Machine-learning estimates, not calculations

With estimated HSE06, we obtain for the N_O-Na_Hf pair in monoclinic HfO2 a binding energy evaluated at mid-gap of -0.95 eV.
Calculations on Ca substituting for Zr next to the W_Zr substitutional defect in monoclinic ZrO2 with ML-estimated HSE06 yield a charge-neutral pair binding energy of 5 eV.